| Crystal | Symmetry | System | Functional | Remark | IP [eV] |
|---|---|---|---|---|---|
| Ca5 In2 | P4̄b2 | (110) facet, from the bulk band edges | ML-HSE | - | 3.04 |
| Ca3 La1 P3 | P2₁3 | (210) facet, from the bulk band edges | ML-r2SCAN+rVV10 | - | 3.57 |
| C₁₀H₁₂O₄S | P2₁ | (101̄) facet, from the bulk band edges | ML-r²SCAN | - | 5.91 |
| Y2Mn2O5 | P-3m1 | (0001) surface, from the bulk band edges | ML-HSE | - | 5.43 |
| Ga1 In1 O5 Sr2 | Imma | (110) facet, from the bulk band edges | ML-r²SCAN | - | 4.34 |
| Ba2 Ca1 O6 Te1 | R3̄ | (0001) facet, from the bulk band edges | ML-r²SCAN | - | 3.57 |
| ordered AgAlTe₀.₅S₁.₅ | C2 | (121̄) facet, from the bulk band edges | ML-r²SCAN | - | 6.05 |
| BaAgScTe3 | P21/m | (001) surface, from the bulk band edges | ML-r2SCAN+rVV10 | - | 4.73 |
| Ge1 O1 Y2 | I4̄2d | (102) facet, from the bulk band edges | ML-HSE | - | 3.46 |
| LaHS | P4/nmm | (101) surface, from the bulk band edges | ML-HSE | - | 5.84 |
| FrCr5S8 | C2/m | (010) surface, from the bulk band edges | ML-r2SCAN+rVV10 | - | 5.37 |
| strontium monoaluminate | Ama2 | (110) facet, from the bulk band edges | ML-r2SCAN+rVV10 | - | 6.95 |
| Ba1 Hf4 O10 Zn1 | P2₁2₁2 | (001) facet, from the bulk band edges | ML-r2SCAN+U | - | 5.94 |
| Cs4 S3 | Pm | (010) facet, from the bulk band edges | ML-r2SCAN+rVV10 | - | 2.68 |
| Se3 Si2 | R3̄c | (011̄2) facet, from the bulk band edges | ML-HSE | - | 6.09 |
| Ba1 Ca2 O3 | Immm | (103) facet, from the bulk band edges | ML-HSE | - | 4.26 |
| In12 Sn5 Te12 | I4̄3m | (110) facet, from the bulk band edges | ML-r2SCAN+rVV10 | - | 5.01 |
| wittichenite-type SbCu₃S₃ | - | (101) facet, from the bulk band edges | ML-r²SCAN | - | 5.17 |
| K1 Pd2 S3 | R3̄m | (011̄2) facet, from the bulk band edges | ML-r²SCAN | - | 5.09 |
| AlNb3(AsO4)6 | R3 | (0001) surface, from the bulk band edges | ML-HSE | - | 10.11 |
| P1 S2 Te1 Tl1 | C2/m | (001) facet, from the bulk band edges | ML-HSE | - | 5.36 |
| Ba3 O4 | P4/nmm | (001) facet, from the bulk band edges | ML-r²SCAN | - | 3.28 |
| La2CaO3F2 | Cccm | (010) surface, from the bulk band edges | ML-HSE | - | 6.34 |
| Ba3 Hf1 O9 Zr2 | P3̄m1 | (101̄0) facet, from the bulk band edges | ML-HSE | - | 6.67 |
| Nd2TiO5 | P21/c | (011) surface, from the bulk band edges | ML-r²SCAN | 4f levels left out | 6.13 |
| ordered Sr₁.₅Ca₀.₅Ge | Ibam | (101) facet, from the bulk band edges | ML-HSE | - | 3.02 |
| La2 Mo2 O7 | P1̄ | (011̄) facet, from the bulk band edges | ML-HSE | - | 4.68 |
| O9 Rh2 Se3 | P6₃/m | (101̄1) facet, from the bulk band edges | ML-r²SCAN | - | 5.95 |
| ferric niobate | Pnna | (110) facet, from the bulk band edges | ML-r²SCAN | - | 7.61 |
| CaTaO3 | P-1 | (001) surface, from the bulk band edges | ML-r²SCAN | - | 2.92 |
| Be1 F4 Pu1 | P2₁/c | (001) facet, from the bulk band edges | ML-HSE | - | 4.85 |
| O9 P2 Sn2 | Cmce | (001) facet, from the bulk band edges | ML-r²SCAN | - | 8.14 |